Learned estimates of DFT results (not calculations):

single-layer tungsten diselenide/vanadium disulfide
functional: ML-r2SCAN+rVV10
unrelaxed work of separation W_sep: 0.3 J/m²

single-layer MoSi2N4/tantalum (110)
functional: ML-r2SCAN+rVV10
unrelaxed work of separation W_sep: 0.3 J/m²